According to ML-r2SCAN+rVV10, Cs2BeTe2 in Ibam, No. 72 has an estimated direct band gap of 2.9 eV. According to ML-r2SCAN+rVV10, C32B26Cl2O12 in P-1, No. 2 has an energy offset between the first and second valence bands of 0.05 eV. At the ML-r2SCAN+rVV10 shifted to the HSE06 gap level, Ba2TeO in P4/nmm, No. 129 shows a nc(589 nm) of 2.3. At the ML-r2SCAN meta-GGA level, PdGaTaO6 in P4_2nm, No. 102 shows an estimated minimum direct band gap with spin-orbit coupling of 1.2 eV. According to ML-r2SCAN and r2SCAN+rVV10, CsNa2SbS4 in I-42m, No. 121 has an electronic polarizability of 26 Å³ per formula unit. At the ML-r2SCAN meta-GGA level, Zr2Pd2InAl in Pm, No. 6 shows a maximum e31,f of a clamped film of 0.22 C m⁻². At the ML-r2SCAN with HSE06 band edges level, a Se vacancy in ordered Cd0.75Zn0.25Se in P-43m, No. 215 (at the chemical potential limit most favorable to the defect) (remark: further charges may be stable) shows a defect formation energy ΔHD,q (q = +2, EF = EV) of -0.4 eV. At the ML-r2SCAN meta-GGA level, BeGaCr4S8 in F-43m, No. 216 shows a ħω_p (intraband, unscreened) of 2.1 eV. At the ML-r2SCAN meta-GGA level, Zr2Mo3Cr in R-3m, No. 166 shows a bulk modulus of elasticity of 166 GPa. According to ML-r2SCAN meta-GGA, Ga4SnO8 in P2_12_12_1, No. 19 has a total infrared intensity of 8573 km/mol. At the ML-r2SCAN meta-GGA level, TbNb2Al4 in I4/mmm, No. 139 shows a negative ratio of transverse to axial strain of 0.23. At the ML-r2SCAN meta-GGA level, NbBiMo2Ir2 in Pm-3, No. 200 shows an interband contribution to ε2 at 1.25 eV of 38. At the ML-r2SCAN+U level, CoScZrO5 in P-1, No. 2 shows a mean-field estimate of the ordering temperature of 78 K. At the ML-vdW-DF3-opt2 level, La3Cu3Sb2P4Pb2Au in C2/m, No. 12 shows a N(EF) of 0.25 per eV per atom. At the ML-r2SCAN meta-GGA level, CaFe4Zn8 in I4/mmm, No. 139 shows a solar absorptance of an opaque sample of 39 %. At the ML-r2SCAN+rVV10 level, Ta4Pd3Te16 in C2/m, No. 12 shows an elastic tensor component C12 of 19 GPa.